Machine-learning estimates, not calculations

ML-predicted r2SCAN+rVV10 run on Y (0001) on top of CdF2 (111) (fluorite type) (remark: this method failed a lab check: a work of adhesion's change between two substrates) finished: ideal work of separation = 3.2 J/m²
ML-predicted r2SCAN+rVV10 run on Fm-3m Al (100)/P6_3/mmc Nb2GaC (10-10) finished: ideal work of separation = 2.01 J/m²
ML-predicted r2SCAN+rVV10 run on Cmcm ZrGe2 (001)/Fm-3m RbF (100) (remark: this method failed a lab check: work of separation) finished: ideal work of separation = 0.8 J/m²
ML-predicted r2SCAN+rVV10 run on R-3c InBO3 (10-14)/Pnma TlAgTe (100) finished: ideal work of separation = 0.54 J/m²
ML-predicted r2SCAN+rVV10 run on Fm-3m PbS(110) on R-3m NaYS2(10-14) finished: ideal work of separation = 0.57 J/m²
ML-predicted r2SCAN+rVV10 run on I222 Ag2BaSnSe4(001) on Pnma GeSe(100) finished: ideal work of separation = 0.32 J/m²
ML-predicted r2SCAN+rVV10 run on P6_3/mmc TaS2 (0001)/R-3m KYS2 (10-14) (remark: this method failed a lab check: work of separation) finished: ideal work of separation = 0.47 J/m²
ML-predicted r2SCAN+rVV10 run on Pb(111) on TiAl-ended Ti3AlN(001) (antiperovskite structure) (remark: this method has passed no lab check, and failed one on pairs that react) finished: ideal work of separation = 1.64 J/m²
ML-predicted r2SCAN+rVV10 run on Fm-3m TmN (100)/P-43m Cu3TaS4 (100) finished: ideal work of separation = 1.13 J/m²
ML-predicted r2SCAN+rVV10 run on P-6m2 ZrTe(11-20) on I4/mmm MoSi2(001) finished: ideal work of separation = 2.07 J/m²
ML-predicted r2SCAN+rVV10 run on P-4m2 InGaAs2 (001) [zincblende (100)]/Pnnm OsP2 (101) finished: ideal work of separation = 1.7 J/m²
ML-predicted r2SCAN+rVV10 run on Fm-3m Pt (110)/P2_1/m Nb2Se3 (10-1) finished: ideal work of separation = 1.86 J/m²
ML-predicted r2SCAN+rVV10 run on Cmcm LaRh (001)/Pnma CaSnO3 (001) (remark: this method failed a lab check: work of separation) finished: ideal work of separation = 2.28 J/m²
ML-predicted r2SCAN+rVV10 run on P6_3/mmc Ti3Al (10-10)/I4_1/a BaMoO4 (101) (remark: this method failed a lab check: work of separation) finished: ideal work of separation = 2.06 J/m²
ML-predicted r2SCAN+rVV10 run on P4/mbm Hf3Si2 (110)/Fd-3m NdPt2 (111) finished: ideal work of separation = 4.08 J/m²
ML-predicted r2SCAN+rVV10 run on Fm-3m Al (110)/F-43m GaAs (111)B (remark: this method failed a lab check: work of separation) finished: ideal work of separation = 1.55 J/m²